* In6Ni2Pd3Zr4 in P1: ML-r²SCAN modulus of elasticity in shear 53 GPa
* P63/mmc NiSb(0001) on P-62m CaAgP(10-10): ML-r2SCAN+rVV10 with HSE06 band edges (remark: this method failed a lab check) barrier height Φ_Bn 0.13 eV
* P-3m1 La2O3(0001) on Fd-3m ZnGa2O4(111): ML-r2SCAN+rVV10 with HSE06 band edges valence band offset ΔE_v (positive if lower in ZnGa2O4) 0.37 eV
* R-3m PtCoO2(0001) on I4/mmm WSi2(001): ML-r2SCAN+rVV10 (remark: this method failed a lab check) ideal work of separation (W_sep) 6.37 J/m²
* As3LiO8 in P2/c, neutral missing oxygen atom (VO), at the O-rich extreme: ML-r²SCAN E_f 2.46 eV
* monolayer MoTe2 on TiSe2: ML-r2SCAN+rVV10 with HSE06 band edges (remark: this method failed a lab check) barrier height Φ_Bn 1.38 eV
* a-La0.79Zr0.21O1.488N0.078: ML-r2SCAN with HSE06's shift (remark: a learned potential made the glass; this method failed a lab check) estimated optical band gap (Tauc) 3.94 eV
* film of R-3 Ba2BiSbO6(11-20) on Cmcm BaCu4S3(011): ML-r2SCAN+rVV10 (remark: this method failed a lab check) ideal work of separation (W_sep) 0.95 J/m²
* MgAu on ZnO(000-1): ML-r²SCAN interface energy per unit area -1.80 J/m²
* La3O6W in R3: ML-r2SCAN+U estimated E_g 2.30 eV
* FeRuPtGa in F-43m: ML-r²SCAN plasma frequency 4.61 eV
* germanium monoarsenide in P-1, terbium-for-germanium substitution: an ML model of the study of a defect (r2SCAN, against HSE06's band edges) (remark: further charges may be stable) mid-gap defect formation energy in the most favourable chemical-potential limit 2.46 eV
* Mo3TiN4 in Pm-3m: ML-GGA-PBEsol bulk modulus B_0 339 GPa
* ZnAsF5 in P21/c, at 300 K: ML-r²SCAN lattice thermal conductivity κ_pure of isotopically pure material 1.23 W/m·K
* β-Al0.5In0.25Ga1.25O3–β-(AlxGa1−x)2O3 (x = 0.625) heterointerface, pseudomorphic on β-Al1.25Ga0.75O3(001): an ML model of a dielectric-dependent hybrid+SOC (remark: this method failed a lab check) conduction band offset ΔE_c (positive if lower in β-Al0.5In0.25Ga1.25O3) 1.08 eV
* Co2EuF15In2Ni in C2/c: ML-HSE estimated E_g 1.67 eV
* amorphous 39.6CaO-37.5ZrO2-18.8HfO2-4.2Nb2O5 (mol%): ML-r2SCAN+rVV10 (remark: a learned potential made the glass) mass density (ρ) 5.28 g/cm3
* W in Pm-3n, dilute Pd solute: ML-r²SCAN enthalpy of dissolution of the solute from its elemental form 0.66 eV
* V2Ni2Pb4O11 in P-1: ML-HSE06, on the structure from r2SCAN electronic dielectric constant 5.07
* a-Sb40S45Se15: ML-r²SCAN (remark: a learned potential made the glass) ε(0) 23.6
* Sr(111)/BP(110) interface: ML-r2SCAN+rVV10 with HSE06 band edges barrier height Φ_Bn 1.16 eV
* CuMg2Si3 in Cmcm: ML-r²SCAN estimated E_g 0.00 eV
* PdZn–AlN(000-1) interface: ML-r2SCAN with HSE06 band edges (remark: this method failed a lab check) barrier height Φ_Bn 3.49 eV
* MgSnTe2 in P3m1: ML-r2SCAN+rVV10 E_form -0.59 eV per atom